| compound | space group | functional | spectral reflectance R(λ) at 450 nm [%] |
|---|---|---|---|
| AlAu2Sr2 | C2/c | ML-r2SCAN | 62 |